1. Ba10V10S2O41 (P-6): ML-r2SCAN+rVV10 r2SCAN-BTE orientationally averaged lattice thermal conductivity at 300 K in the isotopically pure limit 0.92 W m⁻¹ K⁻¹
2. Zn4V2O9 (P21), Ni on Zn's site: ML-DD-RSH-CAM (remark: further charges may be stable) (−1/0) acceptor level above the valence band 4.64 eV
3. Sn(100) on MgAl2O4(001) (spinel structure): ML-r2SCAN+rVV10 with HSE06 band edges Schottky barrier height for electrons 3.40 eV
4. a-Nb0.8La0.2O2.3 deposited on GaN: ML-r2SCAN with hybrid band edges (remark: a learned potential made the glass; this method failed a lab check) electron injection barrier 1.04 eV
5. a-Ca0.7Ti0.3O1.3 deposited on Ga2AsP: ML-r2SCAN with hybrid band edges (remark: a learned potential made the glass; this method failed a lab check) electron injection barrier 1.35 eV
6. Sm on β-Ga2O3(100): ML-r2SCAN with HSE06 band edges (remark: this method failed a lab check; 4f levels left out) Schottky barrier height for electrons 0.05 eV
7. In2ThF6 (P-62m, #189): ML-r²SCAN ΔEf -3.27 eV atom⁻¹
8. SrFeAgV2 (P4/nmm, #129): ML-r²SCAN ΔEf 0.13 eV atom⁻¹